{"compound": "film of Co(0001) on AlPO₄(101̄2)", "method": "ML-r2SCAN+rVV10 with HSE06 band edges", "electron barrier [eV]": 2.90}
{"compound": "Mg₂AlS₄", "space_group": "P4/nnc", "system": "(211)-oriented surface", "method": "ML-r²SCAN", "ionization potential [eV]": 5.82}
{"compound": "ThZnN₂", "space_group": "R3̄m", "method": "ML-GW (G0W0 from r2SCAN)", "estimated band gap [eV]": 2.94}
{"compound": "orthorhombic MoGe₂(101)/hexagonal MoS₂(0001) interface", "method": "ML-r2SCAN+rVV10", "remark": "this method failed a lab check", "work of separation [J/m²]": 0.73}
{"compound": "CrCa₂SO₆", "space_group": "P2₁/c", "method": "ML-HSE", "estimated band gap [eV]": 3.07}
{"compound": "hexagonal WSe₂(0001) deposited on rhombohedral Ba₃Nb₂O₈(011̄2)", "method": "ML-r2SCAN+rVV10 with HSE06 band edges", "valence offset (film less substrate) [eV]": 2.04}
{"compound": "amorphous SiO₀.₈P₀.₈/4H-SiC interface", "method": "ML-r2SCAN with hybrid band edges", "remark": "a learned potential made the glass; this method failed a lab check", "electron barrier [eV]": 1.19}
{"compound": "cubic Pb(100)/rhombohedral Bi₂Te₃(0001) interface", "method": "ML-r2SCAN+rVV10", "remark": "this method failed a lab check", "work of separation [J/m²]": 0.41}
{"compound": "SnMgO₃", "space_group": "R3̄", "system": "O monovacancy", "method": "ML-r2SCAN with HSE06 band edges", "remark": "further charges may be stable", "transition level above valence band (+1/0) [eV]": 2.73}
{"compound": "La2AlSe5", "space_group": "P21/c", "method": "ML-r2SCAN+rVV10", "hole mass [m_e]": 1.31}
{"compound": "KPt2S3", "space_group": "R-3m", "system": "(0001) surface", "method": "an ML model of the study of adsorption in HSE06 (starting from r2SCAN's structures)", "adsorption energy of CO by HSE06 [eV]": -0.32}
{"compound": "CuRb₄As₂O₆F₃", "space_group": "P1̄", "system": "F monovacancy", "method": "ML-HSE", "remark": "further charges may be stable", "transition level above valence band (0/-1) [eV]": 2.31}
{"compound": "Bi₃La₃Te₂SeS₆", "space_group": "P2/c", "method": "ML-r²SCAN", "shear modulus [GPa]": 19.3}
{"compound": "hexagonal Ho(0001)/cubic BaZrO₃(110) interface, fit 3", "method": "ML-r2SCAN+rVV10 with HSE06 band edges", "remark": "this method failed a lab check; 4f levels left out", "electron barrier [eV]": 0.20}
{"compound": "TaZrCl₃", "space_group": "P2₁/m", "system": "Zr and Ta on each other's sites, charge: 0", "method": "ML-r2SCAN+rVV10", "energy to exchange two nearby atoms [eV]": 1.19}
{"compound": "Ir₃RhLa₂P₄", "space_group": "P4̄m2", "method": "ML-r²SCAN", "energy of formation [eV per atom]": -1.16}
{"compound": "Ti₂InCl₃", "space_group": "P3̄m1", "method": "ML-r²SCAN", "resistivity at 300 K [μΩ cm]": 136}
{"compound": "amorphous Zn67Bi17Nb16 oxide", "method": "ML-r2SCAN+rVV10", "remark": "a learned potential made the glass", "density [g/cm³]": 6.26}
{"compound": "cubic TaN(100)/trigonal Ho₂O₂Se(0001) interface", "method": "ML-r2SCAN+rVV10 with HSE06 band edges", "remark": "this method failed a lab check; 4f levels left out", "electron barrier [eV]": 0.76}
{"compound": "InY", "space_group": "Cmcm", "method": "ML-HSE", "estimated band gap [eV]": 0.00}
{"compound": "MgBO₄H₄Cl", "space_group": "P4/n", "system": "(001)-oriented surface, from the bulk band edges", "method": "ML-HSE", "ionization potential [eV]": 8.52}
{"compound": "Cr₃Al₃Ti₂Si₂", "space_group": "P3m1", "method": "ML-r²SCAN", "shear modulus [GPa]": 84}
{"compound": "Be₄Si₃Ge₃O₁₆", "space_group": "P2/c", "method": "ML-r²SCAN", "electronic permittivity by r2SCAN": 2.86}
{"compound": "P63/mmc TaS2(0001) on F-43m AlSb(110)", "method": "ML-r2SCAN+rVV10", "remark": "this method failed a lab check", "work of separation [J/m²]": 0.54}